{"formula": "glassy Sb22Se38S40", "xc": "ML-r2SCAN+D3", "remark": "a learned potential made the glass", "predicted band gap excluding tail states [eV]": 1.22}
{"formula": "amorphous Si69Y18Ta9Ti4 oxide", "xc": "ML-HSE06", "remark": "a learned potential made the glass", "predicted bandgap with tail states [eV]": 5.05}
{"formula": "glassy (SiO2)0.625(Sc2O3)0.125(Al2O3)0.125(TiO2)0.125", "xc": "ML-r²SCAN", "remark": "a learned potential made the glass", "predicted bandgap with tail states [eV]": 3.38}
{"formula": "a-Mg18.8Al13.4Si7.1Ti2.5O58.2", "xc": "ML-HSE06", "remark": "a learned potential made the glass", "predicted bandgap with tail states [eV]": 4.82}
{"formula": "glassy (SiO2)0.995(Al2O3)0.005", "xc": "ML-r²SCAN", "remark": "a learned potential made the glass", "predicted bandgap with tail states [eV]": 5.25}
{"formula": "a-Ta16.1Si10.1Y5.4O68.5", "xc": "ML-HSE06", "remark": "a learned potential made the glass", "predicted bandgap with tail states [eV]": 4.95}
{"formula": "amorphous Mg59La33Ti8 oxide", "xc": "ML-HSE06", "remark": "a learned potential made the glass", "predicted bandgap with tail states [eV]": 4.67}
{"formula": "glassy Ge25Si6Se38S31", "xc": "ML-HSE06", "remark": "a learned potential made the glass", "predicted band gap excluding tail states [eV]": 2.63}
{"formula": "glassy Ta0.43Si0.36Y0.21O1.055N0.703", "xc": "ML-HSE06", "remark": "a learned potential made the glass", "predicted bandgap with tail states [eV]": 3.49}
{"formula": "amorphous Mg41Si39Ta20 oxide", "xc": "ML-HSE06", "remark": "a learned potential made the glass", "predicted bandgap with tail states [eV]": 5.21}
{"formula": "amorphous As84La12Al4 oxynitride with 19% N", "xc": "ML-HSE06", "remark": "a learned potential made the glass", "predicted bandgap with tail states [eV]": 3.68}
{"formula": "glassy As14Se73S13", "xc": "ML-r2SCAN+D3", "remark": "a learned potential made the glass", "predicted band gap excluding tail states [eV]": 1.66}